These calculated values have been blurred a little, so none is exact

Compound, Symmetry, Case, Functional, Migration barrier in all three dimensions [eV]
Ru, P63/mmc, "Ta migration by the vacancy mechanism, hcp, on Ru's site, paired with a vacancy of Ru", approximate r2SCAN meta-GGA, 2.47